Wherever a method is named below, the value is a machine-learned estimate of what it would give, not a calculation or measurement. Some random noise has been added.

The value we adopt for the ML-estimated r2SCAN dopant segregation energy (positive if the dopant prefers the semiconductor interior to every interface site) of one Cl atom in an interstitial position sitting between the WSi2 film and the Ge(110) surface (remark: an idealized interface) is about -2.7 eV.
The ML-estimated r2SCAN result for the relaxed work of adhesion of TiN(001) deposited over S at a coverage of 0.12 ML on anti-CdI2-type Ta2C(01-11) (remark: not checked against measurements) is 0.37 J/m2.
The interface segregation energy that ML-estimated r2SCAN assigns to the Zr interstitial at the boundary between Si(001) and a film of amorphous Ho2Si2O7 (remark: an idealized interface; a learned potential made the glass) is -5.70 eV.
The value we adopt for the ML-estimated HSE06 binding energy (separated minus paired, all defects neutral) of the Pt interstitial and substitutional Cr on the Ga site in adjacent positions in the Ga2O3 lattice is about 1.0 eV.
Method: ML-estimated HSE06; property: defect-pair binding energy (all species neutral, positive for attraction); structure: the nearest-neighbour pair of the Cl interstitial and substitutional C on the Si site in Si; value: -0.1 eV.
ML-estimated HSE06 puts the defect binding energy (pair and separate parts all uncharged, positive means bound) for the nearest-neighbour configuration of vanadium occupying one Si site and Ca substituting for Ge in SiGe, ordered as zinc blende (the real alloy is random) at about 3.2 eV.
According to ML-estimated HSE06, the association energy (energy released on pairing, with all species neutral) for a defect pair in SiGe, ordered as zinc blende (the real alloy is random) with interstitial O next to an interstitial O atom equals about 0.6 eV.
Within ML-estimated HSE06, the interstitial-to-cluster binding energy for the complex formed when an extra Au atom between lattice sites joins a vacant site bordered by four Al in substitutional positions in Si (Fd-3m) (remark: all defects neutral) comes to 4.3 eV.
